Estimates, from a fitted model

Columns: ML-estimated energy gap [eV]; ML-estimated Debye temperature Θ_D [kelvins]; ML-estimated shear modulus [GPa]
Co0.1Mn0.9Br2: 4.3 160 9.9
Gd₂SSe₃O₁₂ (space group P-1): 5.2 300 23.8
BaCeAgS₃: 2.1 240 26.2
Eu₄Ti₄Mn₂NiS₁₅: 0.77 300 32.2
LiNb0.6V0.4O3: 3.2 500 46.9
Na₀.₉Rb₀.₁I: 5.6 150 8.0
Pb₀.₇₅Sr₀.₂₅S: 1.3 210 29.3
Al₀.₆Fe₀.₄O₂H: 2.8 720 78
LaTbV₂O₈: 3.4 380 43.0
Ce2Dy2O7: 3.3 420 77
NaO₄SiTm: 6.6 480 53
Sn₂Ti₄O₉F₂: 2.5 440 54
K₃Pr₂Br₉: 4.6 150 8.4
Bi₃SeI: 0.20 130 14.0
LaBi₀.₉₈Y₀.₀₂Fe₂O₆: 2.1 390 63
NaSr0.8Be0.2Sb: 1.2 240 21.2